Wherever a method is named below, the value is a machine-learned estimate of what it would give, not a calculation or measurement. Some random noise has been added.

The short answer is that the ML-estimated r2SCAN+rVV10 work of separation (relaxed, with the impurity staying on whichever surface gives the lower energy) for RuAl(110) deposited over an amount of Al equivalent to 0.56 ML on MoB₂(10-14) (remark: this method has passed no lab check, and failed one on pairs that react) is about 2.80 J/m^2.
Based on ML-estimated r²SCAN, the interfacial work of separation (both surfaces relaxed, impurity retained by the one that binds it more strongly) for Cu₃Au(111) in contact with MgO(001) across an interface containing Cl at 0.62 monolayer coverage (remark: not checked against measurements) is estimated at about 0.4 J/m^2.
Using ML-estimated r²SCAN, we find that the work of separation (relaxed separated slabs minus the joined interface, per unit area, with the impurity on its preferred side) for Rh(001) in contact with LaScO₃(100) across an interface containing 6.6 B atoms per square nanometre (remark: not checked against measurements) is 1.2 J/m^2.
Using ML-estimated r²SCAN, we find that the relaxed adhesion energy (work per area to split the interface, minimized over which surface keeps the impurity) for the Ba(110)/MoC(10-10) interface after the addition of a sheet density of 4.7e14 S atoms per cm² (remark: not checked against measurements) is 0.9 J/m^2.
For the Pt₃Sn(111)/O-terminated PdCoO₂(0001) interface with F at a coverage of 1/3 ML (remark: not checked against measurements), the film-substrate work of separation (including relaxation, with the impurity remaining on the surface where it is more stable) at the ML-estimated r²SCAN level of theory is 0.7 J/m^2.
As for Ag(111) on TeO₂(101) with an amount of S equivalent to 0.42 ML trapped beneath the film (remark: not checked against measurements), the film-substrate work of separation (including relaxation, with the impurity remaining on the surface where it is more stable) with ML-estimated r²SCAN comes out at 0.10 J/m^2.
The predicted work of separation after relaxation for Pd(001) on YOF(0001) with Mn at 0.60 monolayer coverage where the two meet (remark: not checked against measurements), using ML-estimated r²SCAN, is 0.4 J/m^2.
With the ML-estimated r²SCAN functional, the work of separation for the NiAl(110)-on-Ta₂C(01-11) interface carrying 0.17 ML of O (remark: not checked against measurements) works out to about 1.5 J/m^2.
The value we adopt for the ML-estimated r²SCAN relaxed film-substrate work of separation of a layer of Rh(001) on a substrate of Sc₂O₃(110) with Cl at a dose of 2.9e14 cm^-2 sandwiched between them (remark: not checked against measurements) is 0.16 J/m^2.
The ML-estimated r²SCAN prediction for the relaxed interfacial work of separation of Co(0001) on Y₂SiO₅(-111) with 1.2e15 atoms/cm² of C where the two meet (remark: not checked against measurements) is 0.7 J/m^2.
Evaluating the relaxed separation work for an interface holding 5.1 Al atoms per square nanometre between Cu(111) and β-gallia-type Ga₂O₃(010) (remark: this method failed a lab check: a work of adhesion's change between two substrates) with ML-estimated r2SCAN+rVV10 gives 2.15 J/m^2.
In the ML-estimated r²SCAN description of Al(001) on LiF(001) with Al at 11.3 atoms per nm² where the two meet (remark: not checked against measurements), the relaxed separation work is 0.3 J/m^2.
If you need the relaxed separation work (lower of the values for leaving the impurity on the film or on the substrate) for W(110) bonded to Si-terminated Ti₃SiC₂(0001) with O at an areal density of 7.4 nm^-2 in between (remark: not checked against measurements), ML-estimated r²SCAN gives 1.65 J/m^2.
